ML estimates for possibly hypothetical materials (not simulated directly)

With ML-hybrid DFT (HSE06), we obtain for strontium bismuth oxide (Sr5Bi2O2) in Pbam an electronic dielectric constant of 7.3.